Estimated by a model fitted to DFT

formula  space group  case  theory  result
ZnO  -  P_Zn-Ga_Zn pair  ML-estimated HSE06  pair binding energy (positive means attraction) for Ga_Zn^• + P_Zn^• -> (Ga_Zn–P_Zn)^•• -0.39 eV
alpha-quartz GeO2  -  K_i-Cl_O pair  ML-estimated HSE06  pair binding energy (positive means attraction) for Fermi level at the host's own trapped hole's level -0.6 eV
CuAu-I ordered In0.5Ga0.5As  #115  Sr_In-Mo_In pair, chemically ordered alloy  estimated HSE06  pair binding energy (positive means attraction) for Mo_In^• + Sr_In′ -> (Mo_In–Sr_In)^× 0.32 eV
GaAs  -  K_i-O_As pair  surrogate HSE06  pair binding energy (positive means attraction) for Fermi energy at mid-gap 0.31 eV
rhombohedral LaAlO3  R-3c  As on O's site next to interstitial H  estimated HSE06  pair binding energy (positive means attraction) for As_O^••• + H_i^• -> (As_O–H_i)^•••• 0 eV
Si  -  H_i-P_Si pair  ML-predicted HSE06  pair binding energy (positive means attraction) for Fermi energy at mid-gap 0.5 eV
beta-Ga2O3  #12  N_O-Mo_Ga pair  surrogate HSE06  pair binding energy (positive means attraction) for Mo_Ga^••• + N_O^• -> (Mo_Ga–N_O)^•••• -0.82 eV
GaN  -  Ta_Ga-S_N pair  ML-predicted HSE06  pair binding energy (positive means attraction) for S_N^• + Ta_Ga^•• -> (S_N–Ta_Ga)^••• -1.27 eV
AlN  -  Mg_Al-Br_N pair  ML-predicted HSE06  pair binding energy (positive means attraction) for neutral defects 4.52 eV
4H-SiC  P63mc  N on Si's site next to Ru on C's site  surrogate HSE06  pair binding energy (positive means attraction) for Fermi energy at the conduction band edge 2.59 eV
θ-Al2O3  -  Li_i-Y_Al pair  ML-HSE06  pair binding energy (positive means attraction) for Y_Al^× + Li_i′ -> (Y_Al–Li_i)′ 0.8 eV
monoclinic HfO2  P21/c  P on O's site next to interstitial Li  surrogate HSE06  pair binding energy (positive means attraction) for P_O^••••••• + Li_i^• -> (P_O–Li_i)^•••••••• -1.01 eV
fluorite CaF2  -  Si_F-Ga_F pair  ML-HSE06  pair binding energy (positive means attraction) for neutral defects 3.93 eV
2H-WSe2  -  Mg_W-Al_W pair  estimated HSE06  pair binding energy (positive means attraction) for Al_W′′ + Mg_W′ -> (Al_W–Mg_W)′′′ 0.16 eV
monoclinic ZrO2  #14  F_i-As_Zr pair  ML-estimated HSE06  pair binding energy (positive means attraction) for Fermi energy at mid-gap 0.56 eV
α-quartz SiO2  -  V_Si-Al_Si pair  ML-estimated HSE06  pair binding energy (positive means attraction) for neutral defects 1.82 eV
bixbyite In2O3  -  Cr_i-Zr_In pair  estimated HSE06  pair binding energy (positive means attraction) for Zr_In^• + Cr_i^•• -> (Zr_In–Cr_i)^••• -0.68 eV
GaP  -  Ni_i-Ga_i pair  surrogate HSE06  pair binding energy (positive means attraction) for neutral defects 0.44 eV
C  #227  vanadium interstitial adjacent to N on a lattice site  estimated HSE06  pair binding energy (positive means attraction) for N_C^× + vanadium_i^× -> (N_C–vanadium_i)^× 3.8 eV
InGaZnO4  #10  Na_i-In_i pair, chemically ordered alloy  ML-HSE06  pair binding energy (positive means attraction) for Fermi energy at mid-gap -0.88 eV
zincblende Si0.5Ge0.5  -  Cu_i-P_Ge pair, chemically ordered alloy  ML-estimated HSE06  pair binding energy (positive means attraction) for Fermi energy at the conduction band edge 0.74 eV
2H-MoS2  #194  N_i-C_i pair  estimated HSE06  pair binding energy (positive means attraction) for neutral defects 2.47 eV
diamond-cubic Ge  Fd-3m  B on Ge's site next to Zn on Ge's site  ML-HSE06  pair binding energy (positive means attraction) for B_Ge′ + Zn_Ge′′ -> (B_Ge–Zn_Ge)′′′ -0.6 eV
β-Si3N4  P63/m  Nb on Si's site next to a vacancy of N  ML-estimated HSE06  pair binding energy (positive means attraction) for Nb_Si^• + V_N′ -> (Nb_Si–V_N)^× 3.34 eV